Machine-learning estimates, not calculations

| Formula | Theory | Remark | Work of separation [J/m²] |
|---|---|---|---|
| Pnma SrGd2O4(001) on P-3m1 Pr2O2S(0001) | surrogate r2SCAN+rVV10 | - | 1.07 |
| monoclinic Cu$_2$GeS$_3$(010) covered by vacancy-ordered double perovskite Cs$_2$ZrCl$_6$(110) | surrogate r2SCAN+rVV10 | - | 0.27 |
| monoclinic TaSb$_2$(20$\bar{1}$) covered by hexagonal Ru(0001) | surrogate r2SCAN+rVV10 | - | 2.96 |
| cubic BaZrO$_3$(100) covered by cubic NaBr(100) | surrogate r2SCAN+rVV10 | - | 0.95 |
| rhombohedral CaCO$_3$(10$\bar{1}$1) covered by hexagonal WC(11$\bar{2}$0) | surrogate r2SCAN+rVV10 | this method failed a lab check: work of separation | 0.9 |
| δ-Ni$_2$Si(001) covered by tetragonal Pd$_4$S(001) | surrogate r2SCAN+rVV10 | - | 4.36 |
| P42/nmc ZrO2(100) on P-3m1 BaMg2P2(0001) | surrogate r2SCAN+rVV10 | - | 1.75 |
| cubic V$_3$Si(100) covered by orthorhombic IrSi(101) | surrogate r2SCAN+rVV10 | - | 4.46 |
| TaN(10$\bar{1}$0) [P$\bar{6}$m2] covered by fcc Al(100) | surrogate r2SCAN+rVV10 | - | 2.77 |
| monoclinic TaSb$_2$(20$\bar{1}$) covered by L10 MnPt(101) | surrogate r2SCAN+rVV10 | - | 2.23 |
| CaCu5-type YCo$_5$(0001) covered by TaN(10$\bar{1}$0) [P$\bar{6}$m2] | surrogate r2SCAN+rVV10 | - | 3.06 |
| orthorhombic La$_3$TaO$_7$(110) covered by orthorhombic Ag$_3$PS$_4$(010) | surrogate r2SCAN+rVV10 | - | 0.81 |